Predictions of a model fitted to DFT for known or invented materials

ML-r²SCAN+rVV10 with HSE06 band edges gives Au(111)/single-layer arsenene (remark: this method failed a lab check) a Schottky barrier height for electrons of 0.71 eV. ML-r²SCAN+rVV10 with HSE06 band edges predicts that Td-MoTe2/single-layer GaTe (remark: this method failed a lab check) has a Schottky barrier height for electrons of 1.21 eV. ML-r²SCAN+rVV10 with HSE06 band edges predicts that Ni(111)/single-layer TiS3 (remark: this method failed a lab check) has a Schottky barrier height for electrons of 0.19 eV. ML-r²SCAN+rVV10 with HSE06 band edges gives Tl(10-10)/single-layer ZrS2 (remark: this method failed a lab check) a Schottky barrier height for electrons of 0.28 eV. ML-r²SCAN+rVV10 with HSE06 band edges predicts that Pt(110)/single-layer MoSi2N4 (remark: this method failed a lab check) has a Schottky barrier height for electrons of 0.45 eV. ML-r²SCAN+rVV10 with HSE06 band edges predicts that monolayer GaS on ZrSiSe (remark: this method failed a lab check) has a Schottky barrier height for electrons of 1.35 eV. ML-r²SCAN+rVV10 with HSE06 band edges gives monolayer WSi2N4 on RhTe2 (remark: this method failed a lab check) a Schottky barrier height for electrons of 2.03 eV. ML-r²SCAN+rVV10 with HSE06 band edges predicts that Os(10-10)/single-layer WSi2N4 (remark: this method failed a lab check) has a Schottky barrier height for electrons of 1.12 eV. ML-r²SCAN+rVV10 with HSE06 band edges gives Fe(110)/single-layer GeS (remark: this method failed a lab check) a Schottky barrier height for electrons of 1.09 eV. ML-r²SCAN+rVV10 with HSE06 band edges gives monolayer WSe2 on CoSi2(110) (remark: this method failed a lab check) a Schottky barrier height for electrons of 0.86 eV. ML-r²SCAN+rVV10 with HSE06 band edges gives ZrC(100)/single-layer ZrSe2 (remark: this method failed a lab check) a Schottky barrier height for electrons of 0.20 eV. ML-r²SCAN+rVV10 with HSE06 band edges gives monolayer SnSe2 on Fe(110) (remark: this method failed a lab check) a Schottky barrier height for electrons of 0.38 eV. ML-r²SCAN+rVV10 with HSE06 band edges predicts that NbC(100)/single-layer MoSi2N4 (remark: this method failed a lab check) has a Schottky barrier height for electrons of 0.05 eV. ML-r²SCAN+rVV10 with HSE06 band edges gives TiN(110)/single-layer BiOCl (remark: this method failed a lab check) a Schottky barrier height for electrons of -0.41 eV. ML-r²SCAN+rVV10 with HSE06 band edges predicts that monolayer h-BN on PtTe (remark: this method failed a lab check) has a Schottky barrier height for electrons of 3.58 eV. ML-r²SCAN+rVV10 with HSE06 band edges gives PtTe/single-layer InSe (remark: this method failed a lab check) a Schottky barrier height for electrons of 0.69 eV.